Estimates, from a fitted model

Columns: ML-estimated band gap energy [eV]; ML-estimated enthalpy of formation [eV/atom]
CuIr0.9Pt1.1Se4 0.44 -0.34
Ca1.2Ba0.8NiOsO6 0.46 -2.13
LiTiCu3O4 2.20 -1.72
Fe1 Te3 Tm1 0.18 -0.80
Sr0.25Ba0.75Al2Te4 2.29 -1.06
Li2GeO1.5S1.5 [Cmc21] 4.31 -1.66
Cu0.2Mn0.8S 2.25 -0.85
Fe1 Mg6 N6 Sn2 1.69 -0.69
Al0.93In0.07P 2.47 -0.75
Tl1.001Ba0.998Ce0.001PO4 [Pnma] 4.43 -2.61
Nd2 O7 Tc2 1.30 -2.73
EuCuSeBr [P4/nmm] 2.11 -1.53
Ag2.76Hg0.24AsS3 [R3c, #161] 2.02 -0.15
Ce1 Cu1 Eu1 Se3 1.72 -1.77
F2 Na2 O6 Se2 Zr1 4.73 -2.18
Ga1.92Fe0.08O3 4.28 -2.22